Provenance: each value below was estimated by a machine-learned model emulating the named method, and none was calculated or measured. Some random noise has been added.

For a nearest-neighbor Zn(i)–S(Ge) pair in diamond-cubic Ge, the pairing energy (neutral pair from neutral constituents, positive = bound) at the surrogate HSE06 level of theory is 2.2 eV.
If surrogate r2SCAN is used for one sodium atom in an interstitial position where W (bcc) meets Si(110) (remark: an idealized interface), the resulting best-site segregation energy is -1.6 eV.
The surrogate HSE06 result for the binding energy E_b (neutral pair from neutral constituents, positive if bound) of a pair made of Au on a lattice site and Pt at an interstitial site (Au_Ge–Ptᵢ) in α-Ge is 1.0 eV.
For a single tungsten interstitial added to the vacancy-centred Be2V cluster in diamond cubic Si, the trapping energy (energy released when the neutral cluster binds one more neutral interstitial) expected from surrogate HSE06 is about 2.7 eV.
In the case of LiNbO3(11-20) covered first with boron at 9.0 atoms per nm² and then with Sn(100) (remark: this method failed a lab check: a work of adhesion's change between two substrates), the work of adhesion (energy per area to part the interface into relaxed surfaces, leaving the impurity where the energy is lower) from surrogate r²SCAN+rVV10 is 0.9 J m-2.
Applied to Al3Sc(111) bonded to AlF3(01-12) with 6.2 sulfur atoms per square nanometre in between (remark: this method failed a lab check: a work of adhesion's change between two substrates), surrogate r²SCAN+rVV10 gives the work of adhesion (energy per area to part the interface into relaxed surfaces, leaving the impurity where the energy is lower) as 0.3 J m-2.
Property: segregation energy; system: the aluminum interstitial at the plane of contact between V3Ge (relaxed from COD 1538974) and SiGe(100) (remark: an idealized interface); surrogate r2SCAN value: about -2.65 eV.
As for the bismuth-on-Si substitution at the interface of SiGe(110) with an overlayer of Re (remark: an idealized interface), the segregation energy (minimum dopant energy over interface sites minus its energy within the semiconductor) with surrogate r2SCAN comes out at about -1.30 eV.
If surrogate r2SCAN is used for interstitial boron at the buried interface of VSi2 (CrSi2 type)-covered Si(110) (remark: an idealized interface), the resulting interface segregation energy (lowest-energy interface site minus semiconductor bulk site) is -3.5 eV.
